Within ML-r2SCAN+rVV10 with HSE06 band edges, the ThOS (001) [P4/nmm]/CdP$_2$ (100) [Pna2$_1$] heterointerface is found to have an E$_v$(ThOS) - E$_v$(CdP$_2$) of -1.44 eV.
Within ML-r2SCAN, a-Co$_{43}$Ni$_{34}$B$_{23}$ (remark: a learned potential made the glass; the modulus is about 15% above a fully relaxed glass's) is found to have a modulus of elasticity of 162 GPa.
Within ML-r2SCAN+rVV10, non-crystalline S$_{60}$Se$_{40}$ (remark: a learned potential made the glass) is found to have a modulus of elasticity of 10.6 GPa.
Within an ML model of a learned potential, amorphous Si69Al27Y4 oxynitride with 40% N is found to have a mass density of 2.86 g/cm3.
Within ML-r2SCAN+rVV10, Li$_2$WSiN$_4$ (I$\bar{4}$2m, no. 121) is found to have an estimated E$_{gap}$ of 2.27 eV.
The (01-14) surface of Tl3IBr2 (P-3m1) was studied in ML-r2SCAN+rVV10, where its ionization potential equals 5.64 eV.
LiGa(SO$_4$)$_2$ (C2/m, no. 12) was studied in ML-r2SCAN, where its effective hole mass equals 2.36 m_e.
Within ML-r2SCAN with hybrid band edges, amorphous MgO$_{0.61}$N$_{0.26}$/SiGe (remark: a learned potential made the glass; this method failed a lab check) is found to have an E$_c$(Mg$_1$O$_{0.61}$N$_{0.26}$) - E$_c$(SiGe) of 0.73 eV.
Within ML-HSE06, non-crystalline SrO-Al$_2$O$_3$-La$_2$O$_3$ (molar ratio 81:15.5:3.6) (remark: a learned potential made the glass) is found to have an estimated band gap including tail states of 4.27 eV.
Within ML-r2SCAN, a KMg$_2$ScS$_4$(0001) slab (P$\bar{3}$m1, no. 164) is found to have a surface energy σ of 0.63 J/m2.
Within ML-r2SCAN+rVV10, K$_3$Hf$_2$ZrSb$_3$O$_{15}$ (C2, no. 5) is found to have a compression modulus of 89 GPa.
Within ML-r2SCAN, CaMg$_3$Ir$_8$ (R3m, no. 160) is found to have a plasma frequency ω$_p$ of 3.81 eV.